{"compound": "HfBaNa2O4", "space_group": "I4mm, #107", "method": "ML-r2SCAN", "hole DOS mass mdh [m₀]": 5}
{"compound": "Rb4GaIrO6", "space_group": "C2", "method": "ML-r2SCAN", "hole DOS mass mdh [m₀]": 11}